Neural-network predictions for known or invented materials:

| formula | symmetry | case | method | remark | result |
|---|---|---|---|---|---|
| film of NdNbO$_4$ (22-1) [C2/c] on DyNiSb (100) [F-43m] | - | - | ML-r2SCAN+rVV10 | this method failed a lab check | interface separation energy 1.47 J/m2 |
| Na$_3$SbO$_3$ | #217 | H$_\text{i}$ | ML-DD-RSH-CAM | further charges may be stable | transition level ε(+1/0) measured from the VBM 3.22 eV |
| Li4SrP2 | R-3m | Al on Sr's site | ML-hybrid DFT (HSE06) | further charges may be stable | transition level ε(+1/0) measured from the VBM 1.38 eV |
| C$_4$TeBr$_4$ | #7 | - | ML-r2SCAN+rVV10 | - | estimated bandgap energy 2.04 eV |
| AlAs0.875P0.125/In0.6875Ga0.3125P on In0.0625Al0.9375P(001) | - | - | ML-HSE06 with spin–orbit coupling | this method failed a lab check | conduction-band offset (In$_{0.6875}$Ga$_{0.3125}$P minus AlAs$_{0.875}$P$_{0.125}$) 0.15 eV |
| V2NiC3 | P-62m | neutral C vacancy, C-rich | ML-DFT (r2SCAN) | - | formation energy E$_f$ -0.27 eV |
| Td-MoTe$_2$/single-layer MoSi$_2$N$_4$ | - | - | ML-r2SCAN+rVV10 | - | work per unit area to rigidly separate the interface 0.27 J/m2 |
| NiSi$_2$ (110)/single-layer InSe | - | - | ML-r2SCAN+rVV10 | - | work per unit area to rigidly separate the interface 0.33 J/m2 |
| amorphous Si75Sc20Y5 oxynitride with 6% N | - | - | ML-DFT (r2SCAN) | a learned potential made the glass | formation energy E$_f$ -2.95 eV/atom |
| Rb$_2$Si$_2$S$_5$ | #15 | (100) slab | ML-DFT (r2SCAN) | - | surface formation energy 0.14 J/m2 |
| BL MnSb$_2$Te$_4$ | - | - | ML-r2SCAN+rVV10 | this method failed a lab check | separation work 0.314 J/m2 |
| amorphous Ga$_{34}$Ge$_2$Te$_{64}$ | - | - | ML-r2SCAN+rVV10 | a learned potential made the glass | ΔE$_f$ -0.21 eV/atom |
| β-Ga$_{1.25}$Al$_{0.75}$O$_3$/β-Al$_{0.5}$In$_{0.25}$Ga$_{1.25}$O$_3$, strained to β-Al$_{0.5}$Ga$_{1.5}$O$_3$ (001) | - | - | an ML model of a dielectric-dependent hybrid with spin–orbit coupling | this method failed a lab check | conduction-band offset (β-Al$_{0.5}$In$_{0.25}$Ga$_{1.25}$O$_3$ minus β-Al$_{0.75}$Ga$_{1.25}$O$_3$) -0.49 eV |
| platinum (Pt) | #139 | Ge in dilute solid solution | ML-DFT (r2SCAN) | - | solution energy E$_{sol}$ (elemental solute reference) -0.71 eV |
| PrPt$_8$N$_2$ | #12 | (001) slab | ML-DFT (r2SCAN) | - | workfunction 5.39 eV |
| Nd$_5$P$_4$Te | #87 | (310) slab | ML-r2SCAN+rVV10 | - | workfunction 3.41 eV |